Predictions of a model fitted to DFT

With ML-DFT-r2SCAN, we obtain for Al2 Se3 Te1 Zn1 in P1 an energy harvesting figure of merit in the optimum orientation of 0.09 GPa.
With ML-DFT-r2SCAN, we obtain for Mg3 O6 W1 in R3 a m_e* along c of 3.9 m₀.
With ML-DFT-r2SCAN, we obtain for Be4 Ti1 Zr5 in P4/mmm a Debye characteristic temperature of 400 K.
With ML-DFT-r2SCAN, we obtain for a neutral Si vacancy defect (Vac_Si) in Au4 Ca2 La1 Si4 in Immm (Si-rich conditions) a defect formation energy (no ionic relaxation) of 1.68 eV.
Calculations on NMn4Al8 in I4/mmm with ML-DFT-r2SCAN yield a smallest principal plasma frequency of 2.27 eV.
Calculations on La1 Mg3 P3 in R3̄ (for T = 300 K) with ML-r²SCAN+rVV10 yield a wave-like tunneling share of κ_L in percent of 3.3.
Calculations on substitutional F on the O site (F_O) in Mo1 O3 in P2₁/m with ML-DFT-HSE06 (remark: further charges may be stable) yield an E_CBM - E(+1/0) of 1.04 eV.
With ML-DFT-r2SCAN, we obtain for Ag3Te2Se in Immm a bulk modulus of elasticity of 68 GPa.